Estimates for ideal, clean interfaces

Formula  Method  Remark  Result
Au(111) on a CaMoO4(112) substrate  estimated r2SCAN+rVV10  this method failed a lab check: a work of adhesion's change between two substrates  ideal work of separation (W_sep) 0.45 J/m2
SiO2(110) [I-42d] with a NiGe(001) overlayer  estimated r2SCAN+rVV10  this method failed a lab check: work of separation  separation work 1.26 J/m2
La2BiO2(101) with a TaC(100) overlayer  estimated r2SCAN+rVV10  -  separation work 1.18 J/m2
TlBiTe2(0001) with a Hf5Si3(0001) overlayer  estimated r2SCAN+rVV10  this method failed a lab check: work of separation  separation work 1.53 J/m2
Ca2AsI(10-14) with a Pt2Si(100) overlayer  estimated r2SCAN+rVV10  this method failed a lab check: work of separation  separation work 1.33 J/m2
Fm-3m Co2MnSi(111) on P63/mmc Ti2GaC(0001)  estimated r2SCAN+rVV10  -  separation work 4.71 J/m2
Ti(0001) with a LuRh2(111) overlayer  estimated r2SCAN+rVV10  -  separation work 5.85 J/m2
Sr3GeO(100) with an Ag(110) overlayer  estimated r2SCAN+rVV10  this method failed a lab check: work of separation  separation work 1.46 J/m2
Os(10-11) with a Zr(0001) overlayer  estimated r2SCAN+rVV10  -  separation work 5.8 J/m2
P63/mmc Ti(10-10) on I4/m Zr5Te4(110)  estimated r2SCAN+rVV10  -  separation work 2.29 J/m2
Cs2PbCl6(100) with a FeNi(001) overlayer  estimated r2SCAN+rVV10  this method failed a lab check: work of separation  separation work 0.49 J/m2
Y2MoO6(100) with a Ga2AsP(001) [zincblende (100)] overlayer  estimated r2SCAN+rVV10  -  separation work 0.94 J/m2